Throughout this document, values are a machine-learned model's estimates of what the named functional would produce, not calculations or measurements. Some random noise has been added.

The complex binding energy for neutral pair from neutral constituents (isolated defects minus complex) that estimated HSE06 assigns to La substituting for B next to P substituting for N in h-boron nitride is 1.5 eV.
Method: estimated HSE06; property: binding energy for neutral defects (positive if bound); structure: Be on Zn's site next to interstitial Co in zinc-blende ZnS (F-43m); value: 0.8 eV.
The estimated HSE06 prediction for the binding energy (neutral pair relative to its separate neutral parts, positive if bound) of a pair of adjacent defects in monolayer MoTe$_{2}$ comprising scandium at a site normally held by Te and one selenium atom in place of a host Mo atom is about 2.10 eV.
Q: What is the estimated HSE06 binding energy of the complex (energy released on pairing) for neutral defects for Ni at an interstitial site complexed with F at an interstitial site in cubic Sc2O3 (No. 206)? A: 3.7 eV.
System: As on O's site next to Te on O's site in Si2N2O (Cmc21); functional: estimated HSE06; association energy (isolated defects minus complex) for neutral defects: -0.3 eV.
With exchange and correlation described by estimated HSE06, the E<sub>b</sub> (positive if bound) for neutral pair from neutral constituents for Ag substituting for Ce next to F at an interstitial site in ceria (CeO<sub>2</sub>) is about 0.4 eV.
Here the pairing energy for neutral pair from neutral constituents (positive means attraction) for the F-Nb pair (F<sub>As</sub>–Nb<sub>i</sub>) in cubic boron arsenide is given by estimated HSE06 as 3.4 eV.
Property: association energy (neutral defects, positive if bound); system: a H interstitial defect neighboring a Ru interstitial defect in theta-Al2O3; estimated HSE06 value: about 2.1 eV.
With estimated HSE06, the association energy for neutral defects (energy released on pairing) for a vacancy on the N sublattice neighboring a substitutional P impurity at the N site (V_N–P_N) in h-boron nitride (P63/mmc) is 2.0 eV.
If estimated HSE06 is used for a vacancy of Zr next to P on Zr's site in monoclinic ZrO2 (P21/c), the resulting pairing energy for neutral defects (energy cost of separating the pair) is 3.74 eV.
Density functional theory with estimated HSE06 puts the association energy for neutral defects (energy released on pairing) for a defect pair of a Zr dopant on a Ti site and a Mo interstitial defect in anatase (O2Ti) at 0.5 eV.
